Surrogate-model predictions

When I-42d CuPN2(101) on P42/mnm MnO2(100) is calculated with ML-estimated r²SCAN+rVV10, the work of interfacial separation is 1.6 J/m2.
We ran ML-estimated r²SCAN+rVV10 on rhodium(111)/silver iodide (110) (remark: this method failed a lab check: work of separation) and found that its work of interfacial separation is 1.1 J/m2.
When Sc₃InN(111)/magnesium aluminate (111) is calculated with ML-estimated r²SCAN+rVV10 (remark: this method failed a lab check: work of separation), the work of interfacial separation is 3 J/m2.
When P-3m1 HfS2(0001) on Pnnm PtO2(110) is calculated with ML-estimated r²SCAN+rVV10, the work of interfacial separation is 0.37 J/m2.
When aluminum(001) on top of MoSi-ended A15-structured trimolybdenum silicide (001) is calculated with ML-estimated r²SCAN+rVV10 (remark: this method has passed no lab check, and failed one on pairs that react), the work of separation (WoS) is 2.96 J/m2.
When orthorhombic bismuth vanadate (010)/GeAsSe(001) is calculated with ML-estimated r²SCAN+rVV10, the work of interfacial separation is 0.35 J/m2.
When P63/mcm Hf5Ge3(10-10) on Fm-3m Th(111) is calculated with ML-estimated r²SCAN+rVV10, the work of interfacial separation is 2.96 J/m2.
We ran ML-estimated r²SCAN+rVV10 on lead(001) on top of X1 oxyorthosilicate-structured lanthanum oxyorthosilicate (−101) (remark: this method failed a lab check: a work of adhesion's change between two substrates) and found that its work of separation (WoS) is 0.43 J/m2.
When Nb₃S₄(10-10)/yttrium oxyfluoride (0001) is calculated with ML-estimated r²SCAN+rVV10 (remark: this method failed a lab check: work of separation), the work of interfacial separation is 0.83 J/m2.
We ran ML-estimated r²SCAN+rVV10 on titanium(III) oxide (0001)/V₆C₅(0001) and found that its work of interfacial separation is 3.25 J/m2.
When molybdenum(110)/thallium indium diselenide (110) is calculated with ML-estimated r²SCAN+rVV10 (remark: this method failed a lab check: work of separation), the work of interfacial separation is 2.35 J/m2.
When Pm-3m TmIn3(110) on Fm-3m Ag(100) is calculated with ML-estimated r²SCAN+rVV10, the work of interfacial separation is 1.79 J/m2.
When TiAlN₂(110) [rock salt (100)]/PdCoO₂(0001) is calculated with ML-estimated r²SCAN+rVV10, the work of interfacial separation is 4.16 J/m2.
When zirconium dihydride (101)/Ti₅Se₄(110) is calculated with ML-estimated r²SCAN+rVV10, the work of interfacial separation is 1.28 J/m2.
When HoRh(110)/thorium monotelluride (111) is calculated with ML-estimated r²SCAN+rVV10, the work of interfacial separation is 2.35 J/m2.
We ran ML-estimated r²SCAN+rVV10 on Pt₂Ge₃(100)/diplatinum silicide (101) and found that its work of interfacial separation is 2.63 J/m2.